Machine-learning estimates, not calculations

InGaAs2 (P-4m2), migration of interstitial Nb, ordered zinc-blende, charge +2 | estimated r2SCAN | migration barrier 1.17 eV
rock-salt ZrN, Br_N + V_N complex | ML-estimated r2SCAN | migration enthalpy 3.77 eV
ZrO2 (P42/nmc), interstitial Pt with charge 0, tetragonal | ML-HSE06 | activation energy for migration 1.51 eV
In2O3 (Ia-3), interstitially diffusing Mo in the +4 charge state, bixbyite | ML-estimated HSE06 | hopping barrier for long-range diffusion 1.66 eV
GeO2, mobile interstitial Co, q = 0, α-quartz | ML-estimated HSE06 | diffusion barrier 0.33 eV
AlAs, -3 state of P_As–V_As pair, zinc-blende | surrogate HSE06 | migration barrier 3.15 eV
wurtzite GaN, +4 state of Zr atom at an interstitial site | estimated HSE06 | migration enthalpy 1.78 eV
Cu2O, mobile interstitial P, q = -1, cuprite | estimated r2SCAN | hopping barrier for long-range diffusion 0.76 eV
ZnS (F-43m), Ge in interstitial configuration with charge +4, zinc-blende | surrogate r2SCAN | hopping barrier for long-range diffusion 1.83 eV
CaF2 (Fm-3m), interstitial Cr diffusion, fluorite-type, charge +2 | ML-r2SCAN | energy barrier for diffusion (excluding formation) 2.06 eV
Sc2O3 (Ia-3), Br atom at an interstitial site [+3], bixbyite | estimated HSE06 | migration energy 2.04 eV
germanium, Ru interstitial carrying total charge +1 | ML-HSE06 | migration energy 0.66 eV
wurtzite AlN, interstitially diffusing S in charge state +2 | ML-estimated r2SCAN | kinetic barrier to long-range diffusion 1.66 eV
Y2O3 (Ia-3), migration of interstitial As, bixbyite, charge +5 | ML-predicted r2SCAN | migration barrier 2.19 eV
rock salt TiC (Fm-3m, no. 225), vacancy-mediated vanadium diffusion on the C sublattice | surrogate r2SCAN | migration barrier 4.5 eV
wurtzite BeO, Br in interstitial configuration [+1] | ML-predicted r2SCAN | migration enthalpy 1.89 eV
zinc-blende InP, interstitial Cr atom carrying total charge +3 | ML-predicted r2SCAN | diffusion barrier 1.47 eV
GaAs, interstitial W with charge +2, zinc-blende | estimated HSE06 | migration barrier 1.43 eV
fluorite-type NiSi2, Co_Si-V_Si pair | estimated r2SCAN | migration barrier 1.83 eV
Al2O3 (R-3c), interstitial P diffusion, corundum, charge +1 | ML-r2SCAN | migration barrier 2.05 eV
ZrSiO4, S interstitial carrying total charge +2, zircon-type | ML-estimated r2SCAN | migration barrier 1.33 eV
HfO2 (P21/c), Be on the Hf site paired with a Hf vacancy with charge -6, monoclinic | estimated r2SCAN | diffusion barrier 1.85 eV
rhombohedral LaAlO3, 0 state of diffusing Ag interstitials | ML-estimated r2SCAN | activation energy for migration 1.19 eV
SiC (F-43m), +1 state of Li on the Si site paired with a Si vacancy, 3C | ML-estimated r2SCAN | rate-limiting migration barrier 3.77 eV